Task: estimate the ML-r²SCAN+rVV10 result for TiAl(101)/molybdenum disilicide-type WSi2(001) (remark: this method failed a lab check).
Answer: interfacial work of adhesion (bounded above by 2γ of the metal) 3.62 J/m2

Task: estimate the ML-r²SCAN+rVV10 result for CdGdRbSe3 (Cmcm).
Answer: volumetric mass density 5.49 g/cm³